Read every value below as a machine-learned estimate of what the stated method would give, not as a calculation or measurement. Some random noise has been added.

For selenium on a host lattice site at the buried interface of Sc0.9Al0.1O1.5-covered Si (001) (remark: an idealized interface; a learned potential made the glass), we find the ML-predicted r2SCAN bulk-to-interface transfer energy (dopant energy at the best interface site minus that in the semiconductor) to be -1.5 eV.
Entry for one oxygen atom in an interstitial position located at the SiGe (001)/ScAl3 (Cu3Au type) boundary (remark: an idealized interface): ML-predicted r2SCAN dopant segregation energy (positive if the dopant prefers the semiconductor interior to every interface site) = about -1.9 eV.
In this work, the film-substrate work of separation (including relaxation, with the impurity remaining on the surface where it is more stable) for the Pd (001)/YTaO4 (010) (M′-fergusonite structure) junction incorporating 2.8 chlorine atoms per square nanometre (remark: this method failed a lab check: a work of adhesion's change between two substrates) at the ML-predicted r2SCAN+rVV10 level is 0.4 J/m².
ML-predicted r2SCAN predicts the segregation energy (minimum dopant energy over interface sites minus its energy within the semiconductor) for substitutional selenium at the boundary between Ge (001) and a film of HfO2 (remark: an idealized interface; a learned potential made the glass) to be about -1.0 eV.
System: Na (110) on TaN-terminated TaN (0001) (ε-TaN structure) with 10.7 boron atoms per square nanometre trapped beneath the film (remark: not checked against measurements); functional: ML-predicted r2SCAN; film-substrate work of separation (including relaxation, with the impurity remaining on the surface where it is more stable): 1.7 J/m².
In the ML-predicted r2SCAN description of an interface holding 9.1e14 atoms/cm² of titanium between Ag (001) and TaSi2 (0001) (C40 structure) (remark: not checked against measurements), the interfacial work of separation is 2.5 J/m².
Going by ML-predicted r2SCAN, the dopant segregation energy (positive if the dopant prefers the semiconductor interior to every interface site) for an extra nitrogen atom between lattice sites at the plane of contact between La (fcc) and Si (001) (remark: an idealized interface) should be about -2.9 eV.
The short answer is that the ML-predicted HSE06 E_bind (neutral defects, energy released on pairing) for P on Si's site next to interstitial Li in zinc-blende SiGe (F-43m, an ordered alloy) is 0.3 eV.
With exchange and correlation described by ML-predicted r2SCAN+rVV10, the relaxed work of separation for an overlayer of Pd (111) on ZrO2 (101) (tetragonal zirconia structure) with a sheet density of 1.1e15 sulfur atoms per cm² at the buried interface (remark: this method failed a lab check: a work of adhesion's change between two substrates) is 0.6 J/m².
Checked the ML-predicted HSE06 pairing energy (isolated neutral defects minus neutral pair, positive if bound) for a single W vacancy directly beside the manganese adatom in 1L-WSe2 and got 4.83 eV.
ML-predicted r2SCAN predicts the interface segregation energy (lowest-energy interface site minus semiconductor bulk site) for substitutional phosphorus on the Si site at the interface of HfIr3 on Si (111) (remark: an idealized interface) to be about -0.72 eV.
ML-predicted HSE06 predicts the pairing energy (positive = bound) for neutral pair from neutral constituents for the Cr$_\text{i}$–Se$_\text{O}$ pair in ordered Hf$_{0.5}$Zr$_{0.5}$O$_2$ (Pc, no. 7, long-range-ordered alloy) to be about 0.1 eV.
